Task: estimate the ML-r2SCAN result for hexagonal Au3Hg (space group P6_3/mmc, #194).
Answer: imaginary dielectric function ε_2 (interband only) at 0.75 eV 29

Q: What does ML-r2SCAN give for tetragonal TmNbSi2Sn2Au2 (space group I4/mmm, #139)?
A: The imaginary dielectric function ε_2 (interband only) at 0.75 eV is 41.

Task: estimate the ML-r2SCAN result for Ti3Ni2In3 (space group P-62m).
Answer: imaginary dielectric function ε_2 (interband only) at 0.75 eV 42

Q: What does ML-r2SCAN give for monoclinic Be2InAl2 (space group C2/m, #12)?
A: The imaginary dielectric function ε_2 (interband only) at 0.75 eV is 78.

Task: estimate the ML-r2SCAN result for Si3ZrN2 (space group C2/m).
Answer: imaginary dielectric function ε_2 (interband only) at 0.75 eV 10

Q: What does ML-r2SCAN give for hexagonal Rh2NbAl (space group P6_3/mmc, #194)?
A: The imaginary dielectric function ε_2 (interband only) at 0.75 eV is 32.

Q: What does ML-r2SCAN give for SrPtSi3 (space group I4mm)?
A: The imaginary dielectric function ε_2 (interband only) at 0.75 eV is 47.

Task: estimate the ML-r2SCAN result for rhombohedral Ba2Mg2Zn15 (space group R-3m, #166).
Answer: imaginary dielectric function ε_2 (interband only) at 0.75 eV 78